Values estimated by a neural network for real and hypothetical materials (not calculations):

When Fe2Cr3Li5N2 (P41212, tetragonal) is calculated with ML-DFT-r2SCAN, the shear modulus is 53 GPa.

When IrSe2 (C2/m, monoclinic) is calculated with ML-DFT-r2SCAN, the shear modulus is 56 GPa.

When GaCuIrMn (Cmmm, orthorhombic) is calculated with ML-DFT-r2SCAN, the shear modulus is 70 GPa.

We ran ML-DFT-r2SCAN on TaTiSi2Ag2 (P63/mcm, hexagonal) and found that its shear modulus is 58 GPa.

We ran ML-DFT-r2SCAN on AlMgPtRu (P-31m, trigonal) and found that its shear modulus is 92 GPa.

When Cd4U8Ca3SrO32 (P21/m, monoclinic) is calculated with ML-DFT-r2SCAN, the shear modulus is 47.0 GPa.

We ran ML-DFT-r2SCAN on In3AgAs2Te2 (Fmm2, orthorhombic) and found that its shear modulus is 20.0 GPa.

We ran ML-r2SCAN+rVV10 on C11H8Br2 (P-1, triclinic) and found that its shear modulus is 4.85 GPa.

When CdZn2SiS4 (R3, rhombohedral) is calculated with ML-DFT-r2SCAN, the shear modulus is 24.4 GPa.

When TiTaAuSn (P63mc) is calculated with ML-DFT-r2SCAN, the shear modulus is 51 GPa.

When Ba3Ca3Fe4O14 (Amm2) is calculated with ML-DFT-r2SCAN, the shear modulus is 73 GPa.

We ran ML-DFT-r2SCAN on InIr2Si2 (I4/mmm, tetragonal) and found that its shear modulus is 63 GPa.